Surrogate-model predictions

Crystal & Functional & Remark & Work of separation [J/m²] \\
\hline
TaMoN(001)/TiRe(100) & ML-predicted r2SCAN+rVV10 & - & 5.6 \\
P21/c Ca3WO6(001) on Fm-3m MgS(100) & ML-predicted r2SCAN+rVV10 & - & 0.91 \\
tin telluride (110)/tin dioxide (100) & ML-predicted r2SCAN+rVV10 & - & 0.43 \\
V$_3$B$_4$(001)/barium peroxide (110) & ML-predicted r2SCAN+rVV10 & this method failed a lab check: work of separation & 4.07 \\
pentatantalum trisilicide (110)/titanium ditelluride (0001) & ML-predicted r2SCAN+rVV10 & - & 1.82 \\
trichromium silicide (111)/Cu$_3$Au(111) & ML-predicted r2SCAN+rVV10 & - & 3.45 \\
Pm-3n Nb3Au(100) on I222 Ag2BaSnSe4(001) & ML-predicted r2SCAN+rVV10 & this method failed a lab check: work of separation & 2.44 \\
I4/mmm HfH2(101) on Fm-3m Ag(111) & ML-predicted r2SCAN+rVV10 & - & 1.92 \\
Cmcm Hf3AlN(001) on Fm-3m Ag(111) & ML-predicted r2SCAN+rVV10 & - & 2.46 \\
palladium silicide (10$\bar{1}$0)/dicobalt boride (110) & ML-predicted r2SCAN+rVV10 & - & 4.23 \\
silica(001) [P4$_1$2$_1$2]/MgBe$_2$N$_2$(0001) & ML-predicted r2SCAN+rVV10 & - & 1.92 \\
palladium(001) coating on Al-terminated titanium aluminum carbide 312 (0001) & ML-predicted r2SCAN+rVV10 & this method has passed no lab check, and failed one on pairs that react & 5.06 \\